Estimates for ideal, clean interfaces

Calculations on the holmium monosulfide (100)/scandium tantalate (110) interface with ML-estimated r2SCAN+rVV10 (remark: this method failed a lab check: work of separation) yield a work of separation of 1.22 J/m2.
With ML-estimated r2SCAN+rVV10, we obtain for Pnma IrGe(001) on P63mc ZnO(11-20) (remark: this method failed a lab check: work of separation) a work of separation of 1.67 J/m2.
With ML-estimated r2SCAN+rVV10, we obtain for the MnIr (110)/arsenic telluride (001) interface (remark: this method failed a lab check: work of separation) a work of separation of 2.62 J/m2.
Calculations on the nickel(II) sulfide (11-20)/tetragonal molybdenum dioxide (101) interface with ML-estimated r2SCAN+rVV10 yield a work of separation of 1.11 J/m2.
Calculations on the tantalum trisulfide (10-2)/NdPdBi (100) interface with ML-estimated r2SCAN+rVV10 (remark: this method failed a lab check: work of separation) yield a work of separation of 1.02 J/m2.
With ML-estimated r2SCAN+rVV10, we obtain for the V6C5 (0001)/tungsten diselenide (0001) interface (remark: this method failed a lab check: work of separation) a work of separation of 0.35 J/m2.
With ML-estimated r2SCAN+rVV10, we obtain for the HoHg (100)/cubic lanthanum aluminate (110) interface (remark: this method failed a lab check: work of separation) a work of separation of 2.14 J/m2.
Calculations on the interface between CuPd (110) and lithium fluoride (001) with ML-estimated r2SCAN+rVV10 (remark: this method failed a lab check: a work of adhesion's change between two substrates) yield a work of separation of 0.44 J/m2.
With ML-estimated r2SCAN+rVV10, we obtain for the distrontium silicide (100)/hexagonal cadmium sulfide (11-20) interface a work of separation of 1.56 J/m2.
Calculations on the TiAlN2 (001) [rock salt (100)]/barium orthotitanate (001) interface with ML-estimated r2SCAN+rVV10 (remark: this method failed a lab check: work of separation) yield a work of separation of 1.28 J/m2.
With ML-estimated r2SCAN+rVV10, we obtain for the magnesium tantalate (100)/barium hexafluorosilicate (11-20) interface a work of separation of 0.53 J/m2.
Calculations on the Co2AlSi2 (11-20)/rubidium sulfide (110) interface with ML-estimated r2SCAN+rVV10 (remark: this method failed a lab check: work of separation) yield a work of separation of 0.75 J/m2.
Calculations on the tantalum nitride (10-10) (P-6m2)/Y3Ge5 (001) interface with ML-estimated r2SCAN+rVV10 yield a work of separation of 1.35 J/m2.
Calculations on Pnna BiNbO4(010) on Pnma LaRhO3(110) with ML-estimated r2SCAN+rVV10 yield a work of separation of 1.34 J/m2.
With ML-estimated r2SCAN+rVV10, we obtain for the nickel monoaluminide (110)/AuSn (0001) interface a work of separation of 2.28 J/m2.
Calculations on the scandium diboride (11-20)/potassium sulfide (110) interface with ML-estimated r2SCAN+rVV10 (remark: this method failed a lab check: work of separation) yield a work of separation of 1.19 J/m2.
With ML-estimated r2SCAN+rVV10, we obtain for R-3m KYS2(10-14) on P3121 Te(10-10) a work of separation of 0.37 J/m2.
With ML-estimated r2SCAN+rVV10, we obtain for the ruthenium monosilicide (110)/copper niobium selenide (110) interface a work of separation of 1.35 J/m2.
Calculations on the dimolybdenum carbide (101)/Sr3P4 (010) interface with ML-estimated r2SCAN+rVV10 (remark: this method failed a lab check: work of separation) yield a work of separation of 2.42 J/m2.
With ML-estimated r2SCAN+rVV10, we obtain for the ruthenium (0001)/YNi2 (110) interface a work of separation of 4.23 J/m2.
Calculations on P4/mmm FePt(001) on I4/mmm Ba2ZrS4(101) with ML-estimated r2SCAN+rVV10 (remark: this method failed a lab check: work of separation) yield a work of separation of 1.1 J/m2.
With ML-estimated r2SCAN+rVV10, we obtain for the titanium disilicide (010) (Fddd)/silicon diselenide (010) interface (remark: this method failed a lab check: work of separation) a work of separation of 0.73 J/m2.
With ML-estimated r2SCAN+rVV10, we obtain for I4/m Ga2Te5(121) on F-43m InAs(100) a work of separation of 0.7 J/m2.
With ML-estimated r2SCAN+rVV10, we obtain for the iron (110)/tellurium dioxide (101) interface (remark: this method failed a lab check: work of separation) a work of separation of 2.2 J/m2.